Q: What does ML-r²SCAN+rVV10 give for ZnZrN2(010) [Cc, #9]?
A: The valence band maximum below the vacuum level is 4.2 eV.

Q: What does ML-r2SCAN give for Ti3Cu on amorphous Al2O3 (remark: a learned potential made the glass)?
A: The rigid work of separation is 3.4 J/m2.

Q: What does ML-r2SCAN give for a pair of Hf_Ti and Ti_Hf antisite defects in CaHfTi3O9 [P-6c2, #188] (charge: 0)?
A: The ΔE for site exchange of a nearby atom pair is 0.1 eV.

Q: What does ML-r2SCAN give for K4GeO4 [P-1]?
A: The B0 is 39 GPa.

Task: estimate the ML-r²SCAN with HSE06 band edges result for titanium substituting for niobium in Li5NbO5 [P3_1, #144] (in the growth that favours it most) (remark: further charges may be stable).
Answer: formation energy for EF in the middle of the band gap -0.6 eV

Q: What does ML-r²SCAN and HSE06 give for KBa3Cu2PF18 [R-3]?
A: The static εr is 8.

Task: estimate the ML model of a learned potential result for amorphous As–Sb–Se (41 at.% As, 27 at.% Sb and 32 at.% Se).
Answer: mass per unit volume 5.0 g/cc

Task: estimate the ML-r²SCAN+rVV10 result for Ge3Te3Se4S2(111) [P4_2/nmc, #137].
Answer: valence band maximum below the vacuum level 5.3 eV

Task: estimate the ML-r2SCAN result for GdZr6TaO16 [P1, #1].
Answer: shear modulus 85 GPa

Task: estimate the ML-r2SCAN result for Na2Si2O5 [P2_1/c, #14].
Answer: electronic dielectric constant 2.3

Task: estimate the ML-r²SCAN with HSE06 band edges result for silicon substituting for arsenic in B6As [R-3m, #166] (remark: further charges may be stable).
Answer: charge-state transition level (0/-1) referenced to the VBM 0.6 eV

Task: estimate the ML-r²SCAN+rVV10 with HSE06 band edges result for the 1L TiS3/TaS2 interface (remark: this method failed a lab check).
Answer: electron barrier height 0.9 eV

Task: estimate the ML-r2SCAN result for Hf4In2TiN [P-3m1].
Answer: shear modulus 72 GPa

Task: estimate the ML-r²SCAN+rVV10 result for a V(110)/CaMoO4(112) stack (remark: this method failed a lab check).
Answer: reversible work per unit area to separate the interface into two free surfaces 2.6 J/m2

Task: estimate the ML-r2SCAN result for BaIn3 [R-3m, #166].
Answer: B0 34 GPa

Q: What does ML-r2SCAN give for La3Ni2RhZn3 [P-62m, #189]?
A: The plasma frequency ωp is 3.4 eV.